ML-HSE06 with spin–orbit coupling predicts that the InP/AlAsP (31.25% P) interface grown on InP(110) (remark: this method failed a lab check) has a conduction band offset ΔEc (positive if lower in InP) of 0.26 eV.
ML-r²SCAN+rVV10 gives CsRb7I8 (cesium rubidium iodide) (space group P3212) (remark: without LO-TO splitting) a maximum zone-center phonon frequency (no LO-TO splitting) of 114 cm⁻¹.
ML-r²SCAN+rVV10 predicts that Cs2ScCl5 (cesium scandium chloride) (space group I4mm) has a ΔHf of -2.48 eV per atom.
ML-r²SCAN gives Ni2(SO3)F2 (space group Pnma) an effective mass of electrons of 15.6 m_0.
ML-r²SCAN+rVV10 with HSE06 band edges gives Si(111)/GaAs(110), fit 3 a valence band offset ΔEv (positive if lower in GaAs) of 0.09 eV.
ML-r²SCAN gives the (02-21) facet of SrCaU2O8 (strontium calcium uranium oxide) (space group R-3m) (from the bulk band edges) an ionization energy of 6.64 eV.
ML-r²SCAN predicts that Y3BiV2S6 (space group C2/m) has a mh* of 2.69 m_0.
ML-r²SCAN+rVV10 gives amorphous Sb10Te63S20Se7 (remark: a learned potential made the glass) a material density of 5.20 g/cm³.
ML-HSE06 on a learned potential's paths gives Sr interstitial migration in SrY2Si2S8 (space group Cc) (ion charge: 2, path: the easiest) a diffusion energy barrier of 0.93 eV.
ML-r²SCAN+rVV10 predicts that RuAl(110) on BN(0001) (layered boron nitride structure) (remark: this method failed a lab check) has an interfacial cleavage energy of 0.50 J m⁻².
ML-r²SCAN with HSE06's shift predicts that amorphous Ge41In8Te51 (remark: a learned potential made the glass; this method failed a lab check) has a predicted Tauc optical gap of 0.37 eV.
an ML model of a dielectric-dependent hybrid with spin–orbit coupling gives the LaAlO3/AgTaO3 interface grown on SrTiO3(001) (remark: this method failed a lab check) a conduction band offset ΔEc (positive if lower in LaAlO3) of -1.58 eV.
ML-HSE predicts that NiSnSe (space group R3m) has a predicted electronic band gap of 0.00 eV.
ML-r²SCAN gives the 6H-SiC(0001)–Hf5Si3 interface an energy per unit interface area of 1.80 J m⁻².
ML-r²SCAN predicts that ErH2 on InAs(001) has an energy per unit interface area of -0.27 J m⁻².
ML-r²SCAN gives a neutral V_B center in BaIr2BP (space group I4mm) (B-rich) a defect formation enthalpy ΔHf of 2.14 eV.
ML-r²SCAN predicts that Na2CaNpF8 (sodium calcium neptunium fluoride) (space group I-4m2) has a mh* of 43 m_0.
an ML model of a dielectric-dependent hybrid with spin–orbit coupling predicts that the SrZrO3/SrSnO3 interface grown on SrTiO3(001) (remark: this method failed a lab check) has a conduction band offset ΔEc (positive if lower in SrZrO3) of -1.56 eV.
ML-r²SCAN+rVV10, without spin-orbit coupling, over all directions predicts that Na5Nd4Ge4O16F (space group I-4) has an effective mass of electrons of 0.46 m_0.
ML-HSE predicts that BaSrAg2SbAs (space group P3) has a predicted electronic band gap of 0.49 eV.
ML-HSE predicts that InTiSbO6 (space group P42nm) has a high-frequency relative permittivity of 4.50.
ML-r²SCAN gives SrZrV2O8 (strontium zirconium vanadium oxide) (space group P-3m1) an electronic dielectric permittivity εel (r2SCAN meta-GGA) of 3.67.
ML-r²SCAN+rVV10 predicts that Ta(110) on BaI2(001), fit 2 (remark: this method failed a lab check) has a work of separation (WoS) of 0.75 J m⁻².
ML-r²SCAN+D3 predicts that a-As19Ge14Si5Te62 (remark: a learned potential made the glass) has a form. energy of 0.08 eV per atom.